# ML estimates for possibly hypothetical materials

According to ML-r2SCAN+rVV10, monoclinic Tl2Si2S5 (C2/c) has a gap slope with pressure of -111 meV/GPa.
At the ML-r²SCAN level, hexagonal lanthanum rhodium boride (LaRh4B) (P6/mmm) shows a states at Fermi level of 0.88 per eV per atom.
According to ML-r2SCAN+rVV10, W2SrLaGa4 (P2/m) has a least unscreened plasma energy over polarisations of 2.25 eV.
According to ML-HSE06 + SOC, Al0.5In0.5As/AlAs on a (001) GaSb substrate has an estimated second layer's gap of 1.07 eV.
According to ML-r²SCAN, monoclinic Ca8Ge4BiPtAu8 (Cm) has a permittivity at 633 nm (ε1) of 3.2.
At the ML-r2SCAN+rVV10 with HSE06 band edges level, O on As's site in MgSnAsSb (I212121) (remark: further charges may be stable) shows a transition level below conduction band (+1/0) of 0.73 eV.
At the ML-r²SCAN level, monoclinic Ba3Sr3BeZnO8 (Cc) shows a Debye temperature of the mean phonon frequency of 515 K.
According to ML-r²SCAN, orthorhombic Sr2CuSb3IrPt3 (Pmm2) has an elastic constant (C44) of 30.6 GPa.